Estimates, from a fitted model

Columns: ML-estimated volume per atom [Å^3]; ML-estimated thermal conductivity [W/m·K]
NaVTe6 is 30.9 0.85
NdH4V6N2Se7 is 15.57 2.30
C6Br0.8Cl9.2O7 is 20.0 1.59
Co2Eu3Hg3NiTl6 is 23.9 12.0
Zn3B7ClO13 (F-43c) is 9.17 8.8
Ba5Cd2Sb1.6B2.4O2 is 26.6 0.94
Cs2K2MnV2F18 is 16.66 0.85
K2NaPO4 is 14.89 1.27
HoSiGe is 19.49 19.5
Sr6As4Ir2N6O11 is 14.57 2.17
ErSCl is 26.2 3.15
Cs2Ag2BiH14O2F4 is 13.46 0.58
CdMo6S3Se10 is 20.2 7.3
H4Mo3O15Rb3V is 14.89 1.10
LaBiO3 is 16.50 1.42
LaVSi3 is 17.75 4.75
HoAl3(BiO3)4 is 13.08 1.55
Al0.98Ga0.02N is 10.44 68
YGaSi2O7 (P2_1/c, monoclinic) is 11.69 4.57
ZrGa2H16C4S4N4 is 11.48 1.79
Ta3I8 is 33.6 1.11
BaSe4SnSr (Fdd2, orthorhombic) is 31.6 0.70
RbAs0.05P0.95O2F2 is 16.95 1.02
Er2Si4Mo3 is 16.44 6.7